Estimates, from a fitted model

# ML-estimated temperature of fusion [kelvin]; ML-estimated Debye θ [K]; ML-estimated Young's modulus [GPa]; ML-estimated atomic volume [Å³]
Sr₄InAgSe₆ 1459 217 60 27.4
Y₅O₆ (Cmmm) 2412 455 180 14.61
LuBr₃ 1227 136 24.0 33.2
YC 2322 460 152 16.96
Ga₂Pd₃Se₂ 1023 211 80 17.81
MnLuGaTe₄ 1201 171 43.1 30.3
CdPt 1547 232 133 16.60
AlBe2K4O6Rb 1289 373 63 15.46